Machine-learning estimates, not calculations

Pb(111) in contact with Ta₂O₅(110) / ML-estimated r2SCAN+rVV10 (remark: this method failed a lab check: a work of adhesion's change between two substrates) / ideal work of separation (W_sep): 0.56 J/m2
film of cubic Cu₃TaS₄(110) on orthorhombic CaTiO₃(100) / ML-estimated r2SCAN+rVV10 / separation work: 0.89 J/m2
film of tetragonal Zr₃Te(100) on cubic Ir₂P(110) / ML-estimated r2SCAN+rVV10 / separation work: 4.18 J/m2
film of cubic PrMg(100) on orthorhombic Zr₃AlN(010) / ML-estimated r2SCAN+rVV10 / separation work: 2.46 J/m2
film of hexagonal Sc₅Ge₃(0001) on hexagonal Zn(0001) / ML-estimated r2SCAN+rVV10 / separation work: 2.22 J/m2
film of tetragonal CdSnAs₂(101) on tetragonal Bi₂MgO₆(101) / ML-estimated r2SCAN+rVV10 / separation work: 1.82 J/m2
film of hexagonal TaS₂(0001) on hexagonal ZnO(112̄0) / ML-estimated r2SCAN+rVV10 (remark: this method failed a lab check: work of separation) / separation work: 0.5 J/m2
film of hexagonal WC(101̄0) on tetragonal Cu₂ZnGeTe₄(001) / ML-estimated r2SCAN+rVV10 (remark: this method failed a lab check: work of separation) / separation work: 1.17 J/m2